Surrogate-model predictions

With estimated r²SCAN+rVV10, we obtain for cubic LaH₂(110)/cubic SrTl(110) a work of separation of 1.2 J/m².